Task: estimate the ML-r²SCAN+rVV10 result for C<sub>34</sub>H<sub>35</sub>N<sub>3</sub>S<sub>2</sub> (space group P1).
Answer: effective mass (holes) 12.2 m_e